However they are worded, all statements below give machine-learned estimates of the named method's results, not calculations or measurements. Some random noise has been added.

With surrogate HSE06 hybrid DFT, the Eb (neutral pair from neutral constituents, positive if bound) for Sb on N's site next to interstitial Au in Si2N2O (Cmc21) is 0.2 eV.
The table lists the surrogate HSE06 hybrid DFT binding energy of the complex (positive means attraction) for neutral pair from neutral constituents for the Na-Zr pair (Na_Zr–Zr_i) in hafnium zirconate (HfZrO4) (Pc, ordered mixed crystal) as 9.9 eV.
The table lists the surrogate HSE06 hybrid DFT binding energy (positive if they attract) (between neutral defects) for the Sb–Nb complex (SbO–NbSr) in tetragonal strontium titanate (I4/mcm) as 4.26 eV.
If you need the binding energy (positive if they attract) (between neutral defects) for a Pt(i)-Ru(i) pair in orthorhombic disilicon dinitride oxide (Cmc2_1), surrogate HSE06 hybrid DFT gives 2.01 eV.
Using surrogate HSE06 hybrid DFT, we find that the pair binding strength (energy by which the neutral pair lies below its separate neutral constituents) for a complex of the Mn-on-W substitution and a single S vacancy at nearest-neighbour separation in monolayer WS₂ is about 1.5 eV.
